Estimated by a model fitted to DFT

Compound, Symmetry, Case, Method, Remark, Result
BAs, F-43m, "Pt migration by the interstitial mechanism, zinc-blende, charge 0", ML-predicted r²SCAN, -, migration barrier 1.18 eV
beta-gallium oxide, -, copper–titanium defect pair (Cu(i)–Ti(Ga)), ML-HSE, -, "pair binding energy (Ti(Ga)⁰ + Cu(i)⁺ → (Ti(Ga)–Cu(i))⁺, energy released on pairing) 0.16 eV"
o-hafnium oxide, "Pca21, orthorhombic", titanium–phosphorus defect pair (Ti(Hf)–P(Hf)), ML-estimated HSE, -, "pair binding energy (P(Hf)⁺ + Ti(Hf)⁻ → (P(Hf)–Ti(Hf))⁰, energy released on pairing) 0.44 eV"
wurtzite aluminum nitride, "P63mc, hexagonal", oxygen–molybdenum defect pair (O(N)–Mo(Al)), surrogate HSE, shallow levels aren't counted, (2-/-) double acceptor level above the valence band 5.15 eV
wurtzite zinc oxide, "P63mc, hexagonal", "N(i) migration, singly negative", estimated r²SCAN, -, migration barrier 1.58 eV
rutile tin dioxide, "P42/mnm, tetragonal", carbon–aluminum defect pair (C(O)–Al(Sn)), ML-estimated HSE, -, "pair binding energy (neutral pair from neutral constituents, energy released on pairing) 3.44 eV"
monoclinic zirconia, "P21/c, monoclinic", interstitial vanadium paired with a tantalum substitutional on zirconium, ML-estimated HSE, -, "pair binding energy (Ta(Zr)⁰ + vanadium(i)⁰ → (Ta(Zr)–vanadium(i))⁰, energy released on pairing) 0.54 eV"
4H-silicon carbide, "P63mc, hexagonal", iron–fluorine defect pair (Fe(i)–F(C)), surrogate HSE, -, "pair binding energy (Fermi energy at the conduction band edge, energy released on pairing) 2.13 eV"
wurtzite gallium nitride, "P63mc, hexagonal", beryllium–hafnium defect pair (Be(i)–Hf(Ga)), estimated HSE, shallow levels aren't counted, (+/3+) transition level above the valence band 2.84 eV
alpha-quartz silica, "P3221, trigonal", lithium–beryllium defect pair (Li(i)–Be(i)), ML-HSE, -, "pair binding energy (Fermi energy at the valence band edge, energy released on pairing) -1.65 eV"
orthorhombic nickel monosilicide, "Pnma, orthorhombic", diffusion of nickel-site hafnium via nickel vacancies, ML-estimated r²SCAN, -, migration barrier 2.36 eV
BN, F-43m, Cd on B's site next to interstitial F, ML-HSE, shallow levels aren't counted, (0/+) donor level above the valence band 0.43 eV
ZnTe, F-43m, "Ag migration by the vacancy mechanism, zinc-blende, on Zn's site, paired with a vacancy of Zn, charge -3", ML-estimated r²SCAN, -, migration barrier 1.26 eV
diamond (carbon), -, oxygen–nitrogen defect pair (O(i)–N(C)), surrogate HSE, -, "pair binding energy (N(C)⁻ + O(i)⁰ → (N(C)–O(i))⁻, energy released on pairing) 4.77 eV"
bulk 2H-tungsten disulfide, "P63/mmc, hexagonal", "Sb(i) migration, triply positive", ML-predicted HSE, -, migration barrier 1.55 eV
diamond cubic Si, Fd-3m, Pd on Si's site next to interstitial Co, ML-predicted HSE, -, "pair binding energy (neutral pair from neutral constituents, energy released on pairing) 1.2 eV"
HZO, "Pc, monoclinic", "zinc–lithium defect pair (Zn(Hf)–Li(Hf)), an ordered alloy", surrogate HSE, -, "pair binding energy (Li(Hf)⁻ + Zn(Hf)⁻ → (Li(Hf)–Zn(Hf))²⁻, energy released on pairing) 1.05 eV"
wurtzite beryllium oxide, "P63mc, hexagonal", silicon–fluorine defect pair (Si(Be)–F(O)), ML-predicted HSE, -, "pair binding energy (neutral pair from neutral constituents, energy released on pairing) 2.3 eV"
bixbyite indium oxide, -, iron–sulfur defect pair (Fe(i)–S(O)), ML-HSE, shallow levels aren't counted, (4+/5+) transition level below the conduction band 2.31 eV
sapphire (alumina), -, potassium–hafnium defect pair (K(i)–Hf(Al)), ML-predicted HSE, shallow levels aren't counted, (-/0) acceptor level above the valence band 7.59 eV
rutile TiO2, P42/mnm, Ge on Ti's site next to Na on Ti's site, ML-predicted HSE, -, "pair binding energy (Ge(Ti)⁰ + Na(Ti)⁻ → (Ge(Ti)–Na(Ti))⁻, energy released on pairing) 0.19 eV"
A-lanthanum oxide, -, sulfur–molybdenum defect pair (S(O)–Mo(La)), ML-HSE, shallow levels aren't counted, (+/2+) double donor level above the valence band 2.47 eV
cubic calcium fluoride, -, zirconium–titanium defect pair (Zr(Ca)–Ti(Ca)), estimated HSE, shallow levels aren't counted, (2+/3+) triple donor level below the conduction band 4 eV
tetragonal germanium dioxide, -, zirconium–germanium defect pair (Zr(Ge)–Ge(O)), surrogate HSE, -, "pair binding energy (Ge(O)⁴⁺ + Zr(Ge)⁰ → (Ge(O)–Zr(Ge))⁴⁺, energy released on pairing) 0.52 eV"